# Estimates from a network trained on simulations for known or invented materials (not first-principles results)

With ML-r²SCAN+rVV10, we obtain for F$\bar{4}$3m AlAs(100) on top of Pnma LaRhO$_{3}$(001) (remark: this method failed a lab check) a work of separation of 2.58 J/m². Calculations on Te$_{3}$Si$_{2}$O$_{13}$ (space group P$\bar{1}$) with ML-r²SCAN+U (remark: without LO-TO splitting) yield a top optical phonon of 1004 cm-1.